Neither calculated nor measured, every value below is a machine-learned model's estimate of what the named method would find. Some random noise has been added.

Question: For the interface between Ba(110) and TiC(110) (rock salt structure) containing C at a dose of 9.5e14 cm^-2 (remark: this method has passed no lab check, and failed one on pairs that react), what is the relaxed separation energy per unit area in ML-predicted r2SCAN+rVV10? Answer: about 1.7 J/m².
Note that the ML-predicted r2SCAN+rVV10 relaxed work of separation (cost per unit area of detaching the film, with the impurity on the more favourable face) for the interface between Cu(001) and TiSi-ended Ti5Si3(10-11) (Mn5Si3 structure) containing B at an areal density of 12.3 nm^-2 (remark: this method has passed no lab check, and failed one on pairs that react) is 3.2 J/m2.
For reference, the ML-predicted r2SCAN+rVV10 relaxed adhesion energy (work per area to split the interface, minimized over which surface keeps the impurity) for Ca(111) on C-ended WC(0001) (tungsten carbide structure) with S at 9.5 atoms per nm² where the two meet (remark: this method has passed no lab check, and failed one on pairs that react) is 0.5 J/m2.
Going by ML-predicted r2SCAN+rVV10, the relaxed film-substrate work of separation for the Tl(0001)/ruthenium diboride-type OsB2(110) junction incorporating 6.7 atoms/nm² of Cl (remark: this method has passed no lab check, and failed one on pairs that react) should be 0.1 J/m².
For Cd(0001) in contact with lithium niobate-type LiTaO3(11-20) across an interface containing 9.8 atoms of Cl per square nanometre (remark: not checked against measurements), the ML-predicted r2SCAN interfacial work of separation is 0.75 J/m².
Our ML-predicted r2SCAN estimate of the relaxed film-substrate work of separation for Ag(111)/ruthenium diboride-type OsB2(210) with P impurities at 1.0e15 cm⁻² between film and substrate (remark: not checked against measurements) is 0.7 J/m2.
For the In(101)/Si2N2O(010) (sinoite structure) interface with 2.3 atoms/nm² of N (remark: this method failed its lab check), ML-predicted r2SCAN+rVV10 gives the relaxed interfacial work of separation as about 1.8 J/m².
Our ML-predicted r2SCAN estimate of the relaxed work of separation for rock salt-type VC(001) coated with NiAl(110), with a sheet density of 7.8e14 F atoms per cm² at the boundary (remark: not checked against measurements) is 0.3 J/m2.
Within ML-predicted r2SCAN, the relaxed separation work for the interface between In(101) and MgB2(10-11) (aluminium diboride structure) containing 4.4 O atoms per square nanometre (remark: not checked against measurements) comes to 0.9 J/m2.
Checked the ML-predicted r2SCAN relaxed work of separation (cost per unit area of detaching the film, with the impurity on the more favourable face) for the NiAl(110)/MoSi2(001) (molybdenum disilicide structure) interface with 2/3 ML of N (remark: not checked against measurements) and got about 2.5 J/m2.
